Approximate values from a learned model for real and hypothetical materials:

| Compound | Space group | Functional | Electronic permittivity |
|---|---|---|---|
| hexagonal KMoW3Se8S9 | P-6m2 | ML-HSE06 | 6.59 |